Estimates, from a fitted model

For each compound: ML-estimated fundamental band gap [eV]; ML-estimated thermal conductivity [W/(m K)]; ML-estimated dielectric constant; ML-estimated enthalpy of formation ΔH_f [eV/atom]; ML-estimated shear modulus G [GPa]
CrAs3O9, 3.1 4.97 6.8 -1.6 37
HGeSi2SN3, 3.8 8.2 8.4 -0.78 41
LiH5C2Se, 3.8 2.34 4.85 -0.23 5.7
TbMg3AsP2, 1.2 2.80 17.3 -1.1 42
RbLaZnSe3, 2.7 0.95 11.0 -1.6 14
Rb2MgCr2H4O10, 2.7 1.56 6.3 -1.7 17
Ba3LaTe2O9, 3.6 1.04 17.3 -2.6 33
Ba0.12Sr1.88ZnWO6, 3.7 2.44 24.2 -2.7 56
CaCdEuP2, 1.3 2.48 18.2 -1.1 36
CoSi2.99Sn0.01P3, 1.4 10.7 20.3 -0.39 90
Ba5(AlSe4)2, 3.0 0.86 12.6 -2.0 20
BaErAgO0.03Se2.97, 2.1 0.91 14.2 -1.7 27
Mn0.01TePb0.99, 0.32 2.07 366 -0.36 23
Ca2RhClO3, 1.6 3.04 10.5 -2.4 39
SrNa2Ta2O7, 3.8 2.01 38.5 -3.0 70
Fe1.79Cu0.21O3, 2.0 8.4 22.0 -1.6 71
BaLaLiTe3 (space group Pnma), 2.0 0.98 14.2 -1.7 18
HfC4H4O10, 4.8 2.25 5.2 -1.5 14
BaGaSn0.6Ge1.4S6, 2.8 0.75 12.4 -1.0 19
NaZn4(BO3)3, 2.5 3.41 7.5 -2.2 32
Mo0.06S0.94O2, 2.8 2.81 5.9 -1.2 7.2
RhAsS, 1.3 14.2 20.1 -0.73 90
ZnIn1.94Ga0.06Se4, 1.9 2.63 10.4 -0.71 20
K3ScP1.6As0.4O8, 6.0 2.01 9.5 -2.8 38